Estimated by a model fitted to DFT

Q: What does ML-estimated DFT-HSE06 give for an Au–Mg defect pair (Au_Si–Mg_Si) in Si?
A: The association energy for neutral pair from neutral constituents (positive if bound) is 2.08 eV.

Q: What does ML-estimated DFT-HSE06 give for a La–F defect pair (La_In–F_i) in bixbyite In2O3?
A: The association energy for La_In⁺¹ + F_i⁰ ⇌ (La_In–F_i)⁺¹ (positive if bound) is 0.75 eV.

Task: estimate the ML-predicted DFT-HSE06 result for a S–Co defect pair (S_Ge–Co_i) in Ge.
Answer: association energy for EF at the VBM (positive if bound) -0.01 eV

Q: What does estimated DFT-HSE06 give for a B–Nb defect pair (B_Hf–Nb_Hf) in monoclinic HfO2 (remark: shallow levels aren't counted)?
A: The charge-state transition level (−2/−3) referenced to the VBM is 5.32 eV.